Machine-learning estimates, not calculations

WSe2 (P63/mmc), Cr_int carrying total charge +1, bulk 2H by surrogate HSE06 -> rate-limiting migration barrier 1.03 eV
BeO (P63mc), Ti(Be) diffusing via V(Be) with charge 0, wurtzite by ML-estimated r2SCAN -> energy barrier for diffusion (excluding formation) 2.4 eV
Al2O3 (R-3c), -5 state of Ag(Al) diffusing via V(Al), corundum by surrogate r2SCAN -> migration barrier 2.36 eV
4H-SiC, C-site Sn with an adjacent C vacancy in the -2 charge state by ML-r2SCAN -> rate-limiting migration barrier 4.39 eV